Estimates for ideal, clean interfaces

At the ML-predicted r²SCAN+rVV10 level, Pcca BiGaO3(100) on Pnma Ca2Si(001) shows a work of separation of 1.54 J/m².

At the ML-predicted r²SCAN+rVV10 level, tetragonal Ba2HfS4(110) covered by hexagonal YSi2(11-20) (remark: this method failed a lab check: work of separation) shows a work of separation of 0.66 J/m².